1. HgCs<sub>2</sub>Br (Cmcm): ML-r²SCAN+rVV10 predicted band gap 0.0 eV
2. LiGa3 (Cmmm): ML-r2SCAN formation energy -0.1 eV/atom
3. Au<sub>3</sub>PtSc<sub>4</sub> (Pmm2): ML-r2SCAN shear modulus 31 GPa
4. amorphous Zr90Fe10 oxynitride with 29% N: ML-r²SCAN+rVV10 (remark: a learned potential made the glass) Young's modulus 145 GPa
5. Ca2OS (Pmmn): ML-r2SCAN mean lattice thermal conductivity with one isotope of each element at 300 K by the Boltzmann equation in r2SCAN 7 W/(m K)
6. Fm-3m Ac(111) on Fd-3m ZnAl2O4(100): ML-r²SCAN+rVV10 (remark: this method failed a lab check) work of separation 3.3 J/m²
7. glassy Se-Sb-Te (15 at.% Sb and 13 at.% Te, balance Se): ML-r²SCAN+rVV10 (remark: a learned potential made the glass) formation energy 0.0 eV/atom
8. In<sub>5</sub>IrLa (P4/mmm): ML-r2SCAN shear modulus 43 GPa